Ra2AlMo3N6 (P21/c) by ML-r²SCAN => estimated Eg 0.00 eV
BeAl2O4(101) covered by Ti(0001) by ML-r²SCAN+rVV10 (remark: this method failed a lab check) => interface separation energy 2.48 J/m^2